These calculated values have been blurred a little, so none is exact.

For the E$_v$(first layer) - E$_v$(second layer) of AlAs0.375Sb0.625/InAs on InAs(001), approximate HSE06 + spin-orbit coupling yields -0.07 eV.
For the E$_v$(first layer) - E$_v$(second layer) of ZnO/Mg$_x$Zn$_{1-x}$O (x = 0.3125), coherently strained to (10−10)-oriented ZnO (remark: this method failed a lab check: barrier for holes), approximate HSE06 + spin-orbit coupling yields about 0.1 eV.
This section concerns MgTe/Hg$_{0.3125}$Zn$_{0.25}$Mg$_{0.4375}$Te, coherently strained to (001)-oriented CdTe, whose E$_v$(first layer) - E$_v$(second layer) in approximate HSE06 + spin-orbit coupling is about -0.5 eV.
System: Al$_x$Ga$_{1-x}$As (x = 0.75)/In$_x$Al$_{1-x}$P (x = 0.3125), coherently strained to (001)-oriented GaAs; functional: approximate HSE06 + spin-orbit coupling; E$_v$(first layer) - E$_v$(second layer): 0.38 eV.
Entry for AlSb/In0.1875Ga0.8125Sb on GaSb(001): approximate HSE06 + spin-orbit coupling E$_v$(first layer) - E$_v$(second layer) = -0.56 eV.
If you need the E$_v$(first layer) - E$_v$(second layer) for β-(Al$_x$Ga$_{1-x}$)$_2$O$_3$ (x = 0.375)/β-(In$_x$Ga$_{1-x}$)$_2$O$_3$ (x = 0.125), coherently strained to (001)-oriented β-Ga$_2$O$_3$ (remark: this method failed a lab check: barrier for holes), approximate dielectric-dependent hybrid + spin-orbit coupling gives -0.12 eV.
When Hg$_x$Cd$_{1-x}$Te (x = 0.125)/CdTe, coherently strained to (001)-oriented CdTe is treated with approximate HSE06 + spin-orbit coupling, the E$_v$(first layer) - E$_v$(second layer) is -0.10 eV.
When β-(In$_x$Ga$_{1-x}$)$_2$O$_3$ (x = 0.125)/β-(Al$_x$Ga$_{1-x}$)$_2$O$_3$ (x = 0.375), coherently strained to (010)-oriented β-Ga$_2$O$_3$ (remark: this method failed a lab check: barrier for holes) is treated with approximate dielectric-dependent hybrid + spin-orbit coupling, the E$_v$(first layer) - E$_v$(second layer) is about -0.1 eV.
Q: What is the approximate HSE06 + spin-orbit coupling E$_v$(first layer) - E$_v$(second layer) for In$_{0.125}$Al$_{0.625}$Ga$_{0.25}$N/GaN, coherently strained to (0001)-oriented GaN (remark: this method failed a lab check: barrier for holes)? A: -0.3 eV.
Evaluating the E$_v$(first layer) - E$_v$(second layer) for Al$_{0.0625}$Ga$_{0.9375}$As$_{0.0625}$Sb$_{0.9375}$/In$_{0.3125}$Al$_{0.6875}$As$_{0.375}$Sb$_{0.625}$, coherently strained to (110)-oriented GaSb with approximate HSE06 + spin-orbit coupling gives about 0.3 eV.
When InAs$_{1-x}$Sb$_x$ (x = 0.0625)/AlSb, coherently strained to (001)-oriented GaSb is treated with approximate HSE06 + spin-orbit coupling, the E$_v$(first layer) - E$_v$(second layer) is -0.15 eV.
The approximate HSE06 + spin-orbit coupling functional places the E$_v$(first layer) - E$_v$(second layer) for In0.4375Ga0.5625Sb/InSb on In0.6875Al0.3125Sb(001) (remark: a layer has next to no gap) at about 0.1 eV.
Next is In$_{0.4375}$Al$_{0.3125}$Ga$_{0.25}$P/In$_x$Al$_{1-x}$P (x = 0.125), coherently strained to (001)-oriented In$_{0.25}$Ga$_{0.75}$P, where approximate HSE06 + spin-orbit coupling puts the E$_v$(first layer) - E$_v$(second layer) at about 0.37 eV.
When In$_x$Ga$_{1-x}$Sb (x = 0.25)/In$_{0.75}$Al$_{0.25}$As$_{0.6875}$Sb$_{0.3125}$, coherently strained to (110)-oriented InP$_{0.75}$Sb$_{0.25}$ is treated with approximate HSE06 + spin-orbit coupling, the E$_v$(first layer) - E$_v$(second layer) is 0.54 eV.
Within the approximate dielectric-dependent hybrid + spin-orbit coupling approximation, the E$_v$(first layer) - E$_v$(second layer) for KNbO3/Sr0.5Pb0.5HfO3 on Sr0.5Pb0.5HfO3(001) takes the value -0.56 eV.
At the approximate dielectric-dependent hybrid + spin-orbit coupling level, the E$_v$(first layer) - E$_v$(second layer) for KTaO3/SrZrO3 on SrZrO3(001) is 0.45 eV.
Approximate HSE06 + spin-orbit coupling E$_v$(first layer) - E$_v$(second layer) for Si$_{1-x}$Ge$_x$ (x = 0.625)/Si$_{1-x}$Ge$_x$ (x = 0.21875), coherently strained to (001)-oriented Si$_{0.75}$Ge$_{0.25}$: 0.41 eV.
